Estimated by a model fitted to DFT

1. La (111) deposited on fluorite-structured PbF2 (111): ML-r2SCAN+rVV10 (remark: this method failed a lab check: a work of adhesion's change between two substrates) work of separation 2.67 J/m2
2. Hf2Si (101)/TiGa3 (001) stack: ML-r2SCAN+rVV10 work of separation 3.31 J/m2
3. NiMnSb (110)/ZnTiO3 (10-14) stack: ML-r2SCAN+rVV10 (remark: this method failed a lab check: work of separation) work of separation 1.29 J/m2
4. PdSe2 (001)/CaCd2As2 (10-11) stack: ML-r2SCAN+rVV10 work of separation 0.53 J/m2
5. Fe (110) deposited on orthorhombic perovskite-structured NaTaO3 (001): ML-r2SCAN+rVV10 (remark: this method failed a lab check: a work of adhesion's change between two substrates) work of separation 1.45 J/m2
6. LaRh (111)/hexagonal NbN (10-12) stack: ML-r2SCAN+rVV10 work of separation 3.44 J/m2
7. NbRh3 (110)/Ca3AsN (100) stack: ML-r2SCAN+rVV10 (remark: this method failed a lab check: work of separation) work of separation 2.39 J/m2
8. Zn (0001)/CaZn2P2 (0001) stack: ML-r2SCAN+rVV10 (remark: this method failed a lab check: work of separation) work of separation 0.91 J/m2
9. HfB2 (10-11)/CuCl (110) stack: ML-r2SCAN+rVV10 (remark: this method failed a lab check: work of separation) work of separation 1.68 J/m2
10. YbHg (110)/Cu3VS4 (110) stack: ML-r2SCAN+rVV10 (remark: this method failed a lab check: work of separation) work of separation 1.77 J/m2
11. NiAl (111)/Th3N4 (01-15) stack: ML-r2SCAN+rVV10 (remark: this method failed a lab check: work of separation) work of separation 2.15 J/m2
12. Pm-3m Ti3AlC(100) on F-43m CdTe(100): ML-r2SCAN+rVV10 (remark: this method failed a lab check: work of separation) work of separation 1.9 J/m2
13. Ni3Si (100)/Ag (100) stack: ML-r2SCAN+rVV10 work of separation 2.99 J/m2
14. Mo (100)/hexagonal NbN (10-10) stack: ML-r2SCAN+rVV10 work of separation 3.65 J/m2
15. K (110)/MgB4 (100) stack: ML-r2SCAN+rVV10 (remark: this method failed a lab check: work of separation) work of separation 0.96 J/m2
16. Pm-3m TbZn(110) on I4/mmm Ba3In2O6(001): ML-r2SCAN+rVV10 (remark: this method failed a lab check: work of separation) work of separation 1.79 J/m2
17. Bi2Ru2O7 (110)/tetragonal HfO2 (100) stack: ML-r2SCAN+rVV10 (remark: this method failed a lab check: work of separation) work of separation 2.85 J/m2
18. Mo3Ga (110)/Os (0001) stack: ML-r2SCAN+rVV10 work of separation 5.18 J/m2
19. P6/mmm BaAg5(10-10) on P4/nmm ZrS(001): ML-r2SCAN+rVV10 work of separation 0.87 J/m2
20. Ni (001) deposited on molybdenum disilicide-structured WSi2 (101): ML-r2SCAN+rVV10 (remark: this method has passed no lab check, and failed one on pairs that react) work of separation 4.45 J/m2
21. HfMo2 (111)/Ni3N (0001) stack: ML-r2SCAN+rVV10 work of separation 5.26 J/m2
22. Zr3Al3C5 (0001)/Co2MnGa (111) stack: ML-r2SCAN+rVV10 work of separation 3.75 J/m2
23. ε-GaSe (0001)/KCl (100) stack: ML-r2SCAN+rVV10 work of separation 0.2 J/m2
24. Zr3Te (100)/cubic CdS (100) stack: ML-r2SCAN+rVV10 (remark: this method failed a lab check: work of separation) work of separation 2.64 J/m2
25. NbIr3 (100)/CaCd2As2 (0001) stack: ML-r2SCAN+rVV10 (remark: this method failed a lab check: work of separation) work of separation 2.38 J/m2
26. Ba3P4 (010)/RbLaSe2 (0001) stack: ML-r2SCAN+rVV10 work of separation 0.59 J/m2
27. Fm-3m MgSe(100) on Fdd2 Sr3P4(110): ML-r2SCAN+rVV10 work of separation 0.53 J/m2
28. Re (10-11)/BaGeF6 (10-10) stack: ML-r2SCAN+rVV10 (remark: this method failed a lab check: work of separation) work of separation 0.58 J/m2
29. P63/mmc Tl(10-10) on Fm-3m Cu(100): ML-r2SCAN+rVV10 work of separation 1.76 J/m2
30. Fm-3m LaSe(100) on Fm-3m VN(100): ML-r2SCAN+rVV10 work of separation 1.4 J/m2
31. ZrRh3 (110)/Tm (0001) stack: ML-r2SCAN+rVV10 work of separation 4.65 J/m2
32. R-3c Ni3C(10-14) on Ccce AuSn4(001): ML-r2SCAN+rVV10 work of separation 3.09 J/m2